However they are worded, all statements below give machine-learned estimates of the named method's results, not calculations or measurements. Some random noise has been added.

In this work, the work of separation (relaxed separated slabs minus the joined interface, per unit area, with the impurity on its preferred side) for anti-CdI2-type Nb2C(01-11) coated with Cu(111), with H impurities at 9.9e14 cm⁻² at the boundary (remark: this method has passed no lab check, and failed one on pairs that react) at the ML-r2SCAN+rVV10 level is about 2.6 J/m².
With exchange and correlation described by ML-r2SCAN, the relaxed separation energy per unit area for TiN(001) bonded to PtSi(011) (MnP structure) with C at 0.15 monolayer coverage in between (remark: not checked against measurements) is about 0.9 J/m2.
In this work, the relaxed work of adhesion for Si-ended CoSi(111) (FeSi structure) coated with W(110), with C at an areal density of 12.1 nm^-2 at the boundary (remark: this method has passed no lab check, and failed one on pairs that react) at the ML-r2SCAN+rVV10 level is about 3.2 J/m².
The entry for Sn(100) deposited over O at a dose of 7.5e14 cm^-2 on SiC(11-20) (4H structure) (remark: this method failed its lab check) records the ML-r2SCAN+rVV10 relaxed work of separation (cost per unit area of detaching the film, with the impurity on the more favourable face) as 2.87 J/m2.
For the Ni(111)/Ta-ended ε-TaN-type TaN(0001) stack with C at a coverage of 0.15 ML between the layers (remark: this method has passed no lab check, and failed one on pairs that react), the ML-r2SCAN+rVV10 work of separation after relaxation is 5.4 J/m².
The relaxed work of separation (impurity left on the energetically preferred surface) obtained with ML-r2SCAN+rVV10 for a film of Ir(111) on antifluorite-type Na2O(111) with 1.9 atoms/nm² of H at the interface (remark: this method failed a lab check: a work of adhesion's change between two substrates) is about 1.16 J/m².
Modelling an overlayer of Cu(111) on TeO2(101) (paratellurite structure) with O at an areal density of 3.5 nm^-2 at the buried interface (remark: not checked against measurements) with ML-r2SCAN, one finds that the work of separation (relaxed separated slabs minus the joined interface, per unit area, with the impurity on its preferred side) is 0.7 J/m2.
